formula & space group & functional & electronic dielectric constant \\
\hline
beryllium polonide (BePo) & F$\bar{4}$3m & ML-HSE & 8 \\